- a-Ta₂O₅-B₂O₃ (molar ratio 52:48): ML-r²SCAN+rVV10 (remark: a learned potential made the glass) material density 5.40 g/cm3
- amorphous Zn59W18Ge18In5 oxide: ML-r²SCAN+rVV10 (remark: a learned potential made the glass) material density 5.76 g/cm3
- a-P₂O₅-Bi₂O₃-WO₃ (molar ratio 82.9:7.6:9.5): ML-r²SCAN+rVV10 (remark: a learned potential made the glass) material density 3.21 g/cm3
- a-SnO₂-SiO₂ (33 mol% SiO₂, balance SnO₂): ML-r²SCAN+rVV10 (remark: a learned potential made the glass) material density 5.04 g/cm3